Values estimated by a neural network for real and hypothetical materials (not first-principles results):

tetragonal Ru₂IrGa₃ (space group P4/mmm, No. 123) by ML-r²SCAN => phonon free energy at 100 K 27.9 meV atom⁻¹
rhombohedral bismuth iodide (BiI₃) (space group R3̄, No. 148) by ML-r2SCAN+rVV10 => phonon free energy at 100 K -1.5 meV atom⁻¹
K2S5 (space group P-1) by ML-r2SCAN+rVV10 => phonon free energy at 100 K 28.8 meV atom⁻¹
orthorhombic Sr₆SmSc(BO₃)₆ (space group Immm, No. 71) by ML-r²SCAN => phonon free energy at 100 K 85.1 meV atom⁻¹